Estimated by a model fitted to DFT

Compound  Theory  Remark  W$_{sep}$ [J m⁻²]
Pm-3m HoRh(111) on Cmcm Gd3NbO7(111)  estimated r2SCAN+rVV10  this method failed a lab check: work of separation  2.09
GeO$_{2}$(110) (P4$_{2}$/mnm) with a Cu(100) (Fm-3m) overlayer  estimated r2SCAN+rVV10  this method failed a lab check: work of separation  1.41
BaZrO$_{3}$(100) (Pm-3m) with a V$_{3}$B$_{4}$(110) (Immm) overlayer  estimated r2SCAN+rVV10  this method failed a lab check: work of separation  2.42
Ir$_{2}$Si(100) (Pnma) with a Ru$_{5}$Si$_{3}$(010) (Pbam) overlayer  estimated r2SCAN+rVV10  -  4.48
R-3m Pt3Te4(0001) on F-43m BeTe(100)  estimated r2SCAN+rVV10  this method failed a lab check: work of separation  0.44
Pmc21 InGaN2(010) [wurtzite (10-10)] on C2/c BiO2(100)  estimated r2SCAN+rVV10  -  1.18
Ba$_{4}$As$_{2}$O(101) (I4/mmm) with a ZrH$_{2}$(101) (I4/mmm) overlayer  estimated r2SCAN+rVV10  this method failed a lab check: work of separation  0.81
NiSi$_{2}$(111) (Fm-3m) with a Fe$_{2}$B(101) (I4/mcm) overlayer  estimated r2SCAN+rVV10  -  3.69
SiO$_{2}$(10-10) (P3$_{2}$21) with a Nb$_{3}$Ge(110) (Pm-3n) overlayer  estimated r2SCAN+rVV10  this method failed a lab check: work of separation  3.19
BiVO$_{4}$(110) (C2/c) with a RuAl(110) (Pm-3m) overlayer  estimated r2SCAN+rVV10  this method failed a lab check: work of separation  1.36
Fm-3m Cu(111) on C2/m NbSb2(20-1)  estimated r2SCAN+rVV10  -  2.22
Fm-3m LaBi(100) on I4/m Ta4N5(001)  estimated r2SCAN+rVV10  -  1.6
Zr(10-10) (P6$_{3}$/mmc) with an YMg(110) (Pm-3m) overlayer  estimated r2SCAN+rVV10  -  2.48
Nb$_{3}$Si$_{2}$(100) (P4/mbm) with a Ni$_{3}$Si(100) (Pm-3m) overlayer  estimated r2SCAN+rVV10  -  5.14
VIr$_{3}$(110) (Pm-3m) with a MoP(10-10) (P-6m2) overlayer  estimated r2SCAN+rVV10  -  4.16
Immm RbO(001) on P63mc CdS(11-20)  estimated r2SCAN+rVV10  -  0.29
MnPd(101) (P4/mmm) with a Pt(100) (Fm-3m) overlayer  estimated r2SCAN+rVV10  -  4.4
Cu$_{2}$CdSiS$_{4}$(010) (Pmn2$_{1}$) with a Pd$_{20}$Te$_{7}$(01-12) (R-3) overlayer  estimated r2SCAN+rVV10  this method failed a lab check: work of separation  0.86
OsSi(100) (P2$_{1}$3) with a KLaTe$_{2}$(10-14) (R-3m) overlayer  estimated r2SCAN+rVV10  -  1.82
P21/m TaSe3(10-1) on Pm-3n Nb3Ge(111)  estimated r2SCAN+rVV10  -  2.37
P4132 Nb3Al2C(100) on P4/mmm CoPt(001)  estimated r2SCAN+rVV10  -  4.37
P4/mmm MnIr(101) on C2/m Lu2Si2O7(110)  estimated r2SCAN+rVV10  this method failed a lab check: work of separation  1.15
YCrO$_{3}$(110) (Pnma) with a ZrB$_{12}$(111) (Fm-3m) overlayer  estimated r2SCAN+rVV10  this method failed a lab check: work of separation  1.94
Ni$_{2}$Si(001) (Pnma) with a TbZn(110) (Pm-3m) overlayer  estimated r2SCAN+rVV10  -  3.65